# Estimates from a network trained on simulations (not first-principles results)

## glassy Hf$_{0.81}$Ti$_{0.08}$Si$_{0.07}$W$_{0.04}$O$_{2.04}$
ML-r2SCAN+rVV10 results
remark: a learned potential made the glass
formation energy per atom (E$_{form}$): -3.56 eV per atom

## amorphous Ni58Ti22N14B6
ML-r2SCAN results
remark: a learned potential made the glass
formation energy per atom (E$_{form}$): -0.44 eV per atom

## amorphous Si50Al31Zn19 oxide
ML-r2SCAN+rVV10 results
remark: a learned potential made the glass
formation energy per atom (E$_{form}$): -2.82 eV per atom

## amorphous Si73Sr19Al8 oxynitride with 50% N
ML-r2SCAN+rVV10 results
remark: a learned potential made the glass
formation energy per atom (E$_{form}$): -2.08 eV per atom

## amorphous Zr53Ti37Ta10 oxide
ML-r2SCAN+rVV10 results
remark: a learned potential made the glass
formation energy per atom (E$_{form}$): -3.47 eV per atom

## glassy Sc$_{0.8}$B$_{0.14}$Si$_{0.06}$O$_{1.53}$
ML-r2SCAN+rVV10 results
remark: a learned potential made the glass
formation energy per atom (E$_{form}$): -3.57 eV per atom

## glassy P$_{0.77}$Mg$_{0.23}$O$_{2.155}$
ML-r2SCAN+rVV10 results
remark: a learned potential made the glass
formation energy per atom (E$_{form}$): -2.48 eV per atom

## glassy Al$_{0.27}$As$_{0.12}$Se$_{0.21}$S$_{0.4}$
ML-r2SCAN+rVV10 results
remark: a learned potential made the glass
formation energy per atom (E$_{form}$): -0.74 eV per atom